Machine-learning estimates, not calculations

{"formula": "cubic NaI(110) with an orthorhombic PbBr₂(101) overlayer", "xc": "estimated r2SCAN+rVV10", "separation work [J/m²]": 0.37}
{"formula": "Na(110) on an YF₃(001) (β-YF3 type) substrate", "xc": "estimated r2SCAN+rVV10", "remark": "this method failed a lab check: a work of adhesion's change between two substrates", "ideal work of separation (W_sep) [J/m²]": 0.66}
{"formula": "I4/mmm Gd2BiO2(001) on P63/mcm Hf5Ge3(10-10)", "xc": "estimated r2SCAN+rVV10", "separation work [J/m²]": 2.79}
{"formula": "Pnma Ni2Si(100) on P63/mmc Sm(0001)", "xc": "estimated r2SCAN+rVV10", "separation work [J/m²]": 3.43}